Estimated by a model fitted to DFT

cubic Ag (110) on tetragonal Tb2O2Te (103) by surrogate r2SCAN+rVV10 (remark: this method failed a lab check: work of separation) -> work of separation 1 J/m²
rhombohedral CaCN2 (01-12) on cubic CaTe (100) by surrogate r2SCAN+rVV10 -> work of separation 0.4 J/m²
orthorhombic YGe (111) on cubic GaP (110) by surrogate r2SCAN+rVV10 (remark: this method failed a lab check: work of separation) -> work of separation 1.4 J/m²
cubic Pt (110) on monoclinic BiS2 (110) by surrogate r2SCAN+rVV10 (remark: this method failed a lab check: work of separation) -> work of separation 2.4 J/m²
cubic Ca (100) on tetragonal Nb5Ge3 (110) by surrogate r2SCAN+rVV10 -> work of separation 2.2 J/m²
Fm-3m TaC(100) on Cmcm CaPtO3(010) by surrogate r2SCAN+rVV10 (remark: this method failed a lab check: work of separation) -> work of separation 1.5 J/m²
cubic LiCl (100) on orthorhombic SrZrO3 (010) by surrogate r2SCAN+rVV10 -> work of separation 0.7 J/m²
hexagonal Ti (10-10) on cubic Pt (110) by surrogate r2SCAN+rVV10 -> work of separation 6.9 J/m²
tetragonal Y2BiO2 (001) on rhombohedral NiS (11-20) by surrogate r2SCAN+rVV10 -> work of separation 3 J/m²
cubic HoRh (110) on monoclinic TaTe2 (20-1) by surrogate r2SCAN+rVV10 -> work of separation 1.5 J/m²
Pnnm Pd2B(110) on P-6m2 ZrTe(10-11) by surrogate r2SCAN+rVV10 -> work of separation 2.5 J/m²
Fm-3m Ir2P(100) on I4/mcm Ir3Si(101) by surrogate r2SCAN+rVV10 -> work of separation 5.1 J/m²